Surrogate-model predictions for real and hypothetical materials

Calculations on ML GaS/Tl(10-10) with ML-r²SCAN+rVV10 with HSE06 band edges (remark: this method failed a lab check) yield a Schottky barrier height for electrons of 0.4 eV.